According to ML-r²SCAN+rVV10, 1L-arsenene in contact with tin(100) has an unrelaxed work of adhesion of 0.40 J/m^2. According to ML-DFT (r2SCAN), ScB3S6 [P2_1/c] has an effective mass of electrons of 1.58 m0. At the ML-DD-RSH-CAM level, a calcium-on-silver antisite defect (CaAg) in CaAgP [P6_3/mmc] (remark: further charges may be stable) shows a charge-state transition level (0/1+) referenced to the VBM of 0.67 eV. According to ML-r²SCAN+rVV10, amorphous Si87Co13 oxynitride with 50% N (remark: a learned potential made the glass) has a density ρ of 2.98 g cm⁻³. According to ML-r²SCAN+rVV10, the (010) Ba2LaSnSe5 surface [Cmc2_1] has a specific surface energy of 0.48 J/m^2. According to ML-hybrid DFT (HSE06), In8Ga4As9N3 [P2_1] has an estimated bandgap of 0.24 eV. According to ML-DFT (r2SCAN), Sc4HfPd2Cu [R-3m] has a bulk elastic modulus of 101 GPa. According to ML-HSE06 + spin-orbit coupling, the junction between InAlAs (In content 43.75%) and InGaP (In content 43.75%), pseudomorphic on GaAs(001) (remark: this method failed a lab check) has a VBO (In0.4375Al0.5625As relative to In0.4375Ga0.5625P) of 0.32 eV. At the ML-r²SCAN+rVV10 level, Ca2LaZnO4 [P2/m] shows an intraband plasma frequency of 2.75 eV. According to ML-DFT (r2SCAN), Sr4GaPd3Pt [I4/m] has an electron-phonon resistivity at 300 K of 31.9 μΩ cm. At the ML-r²SCAN+rVV10 level, GaCuCBr3OF [P-1] shows a bulk elastic modulus of 11.1 GPa. At the ML-DFT (r2SCAN) level, largely disordered YTa on amorphous HfSiO4 (remark: a learned potential made the glass) shows an unrelaxed W_sep of 3.48 J/m^2. At the ML-r²SCAN+U+rVV10 level, Ba2SrCr5Co3O21 [P4/mnc] shows a bulk elastic modulus of 63 GPa. At the ML-r²SCAN+rVV10 level, amorphous Si0.76Ca0.13W0.11O1.67N0.206 (remark: a learned potential made the glass) shows a formation energy relative to the pure elements of -2.70 eV per atom. According to ML-hybrid DFT (HSE06), amorphous Si0.35Sr0.33Ta0.32O0.973N0.571 (remark: a learned potential made the glass) has an estimated electronic gap counting tail states of 3.65 eV. According to ML-DFT (r2SCAN), LaMg2In2Pt4Rh5 [P4_2/nnm] has an intraband plasma frequency of 3.94 eV. According to an ML model of a dielectric-dependent hybrid + spin-orbit coupling, LaAl0.25Sc0.75O3/SrZrO3 on PbSnO3(001) (remark: this method failed a lab check) has a VBO (LaAl0.25Sc0.75O3 relative to SrZrO3) of 0.52 eV. At the ML-DFT (r2SCAN) level, the (110) TaNbGe4 surface [C2/m] shows a work function of 4.37 eV. At the ML-DFT (r2SCAN) level, NbAuZnIn [Pmmm] shows an estimated bandgap of 0.00 eV. According to ML-r²SCAN+rVV10, KBa5La2Nb3S16 [Amm2] has a hole eff. mass of 1.27 m0. At the ML-r²SCAN+rVV10 with HSE06 band edges level, 1L-GaSe in contact with zirconium ditelluride (remark: this method failed a lab check) shows a Schottky barrier Φn of 1.62 eV. According to an ML model of a dielectric-dependent hybrid + spin-orbit coupling, BiGaO3/NaSbO3 on Sr0.5Ca0.5GeO3(001) (remark: this method failed a lab check) has a CBO (NaSbO3 relative to BiGaO3) of -1.32 eV. According to ML-DFT (r2SCAN), a neutral Hf vacancy in HfNi2Sb2 [I4/mmm] (Hf-rich) has a formation energy of 1.44 eV. At the ML-DFT (r2SCAN) level, the (211) Mg19SbC2ON7Te2 surface [P23] shows an ionization potential of 3.64 eV.